## Ra3MgSi4O12 (space group Pnnm)
ML-r2SCAN results
longitudinal sound speed: 4.85 km/s

## Er3Au3Ge8 (space group Immm, #71)
ML-r2SCAN results
longitudinal sound speed: 3.77 km/s